KTaO3/Sr0.5Ca0.5Sn0.25Ti0.75O3 heterostructure on CaTiO3(001) by an ML model of a dielectric-dependent hybrid + spin-orbit coupling (remark: this method failed a lab check) -> electron barrier from the first layer into the second 0.35 eV
Na2HfTe3 (C2/m), (311) surface by ML-RPBE -> adsorption energy of O by RPBE 0.48 eV
1T-TaS2–MoTe2 monolayer interface by ML-r2SCAN+rVV10 -> unrelaxed work of separation 0.34 J/m²
bilayer PtISe by ML-r2SCAN+rVV10 (remark: this method failed a lab check) -> work of separation 0.343 J/m²
Ra3GeO5 (I4/mcm) by ML-hybrid DFT (HSE06) -> estimated band gap 3.96 eV
trigonal Sr2Ca4Y9Al3C12 (P-3m1, no. 164) by ML-DFT (r2SCAN) (remark: without LO-TO splitting) -> top optical phonon 780 cm-1
orthorhombic Mg2LaNbN4 (Pmn21, no. 31) by ML-DFT (r2SCAN) (remark: without LO-TO splitting) -> top optical phonon 804 cm-1
rhombohedral CaBiO3 (R3, no. 146) by ML-DFT (r2SCAN) -> electronic permittivity 4.76
orthorhombic ordered SnTe0.25S0.75 (Pmn21, no. 31) by ML-r2SCAN and r2SCAN+rVV10 -> static permittivity 61.8
Pt(100)–WSe2 monolayer interface by ML-r2SCAN+rVV10 -> unrelaxed work of separation 1.27 J/m²
orthorhombic K2Ag2GeSe4 (Fddd, no. 70), vacancy-mediated Ag self-diffusion, ion charge: 1, path: the easiest by ML-HSE06 on a learned potential's paths -> migration barrier 0.66 eV
CaF2(111)/CuScO2(10-10) stack by ML-r2SCAN+rVV10 (remark: this method failed a lab check) -> work of separation 0.81 J/m²
tetragonal Fr3RbTe2 (P-4m2, no. 115) by ML-r2SCAN+rVV10 -> hole mass 2.71 m_e
amorphous C49B17Co34 by ML-DFT (r2SCAN) (remark: a learned potential made the glass) -> formation energy 0.36 eV/atom
AlN(0001) covered by Ti2Pd3 by ML-r2SCAN with HSE06 band edges (remark: this method failed a lab check) -> electron barrier 2.88 eV
monoclinic SrRuSi2 (P21/m, no. 11) by ML-r2SCAN, quasi-harmonic to first order -> mean linear thermal expansion at 300 K by r2SCAN 9.4 10⁻⁶/K
tetragonal Rb5KO2S (P4/mmm, no. 123) by ML-r2SCAN+rVV10 -> hole mass 2.16 m_e
tetragonal LaAg3Al4 (P4/mmm, no. 123) by ML-DFT (r2SCAN) -> plasma frequency 5.44 eV
amorphous Ag0.03Sb0.31Se0.66 by ML-r2SCAN with HSE06's shift (remark: a learned potential made the glass; this method failed a lab check) -> estimated Tauc gap 1.20 eV
monoclinic BiSbO4 (C2/c, no. 15) by ML-r2SCANh -> static permittivity 19.4
orthorhombic NaNbO3 (Pbcm, no. 57) by ML-DFT (r2SCAN) -> hole mass 3.01 m_e
Y2Hf5Sc3Rh10 (P21/m), (011) surface by ML-DFT (r2SCAN) -> work function 3.41 eV
cubic ZnTiRh4 (F-43m, no. 216) by ML-DFT (r2SCAN) -> estimated band gap 0.00 eV
rhombohedral RhPt4 (R-3m, no. 166) by ML-DFT (r2SCAN) -> shear modulus 80 GPa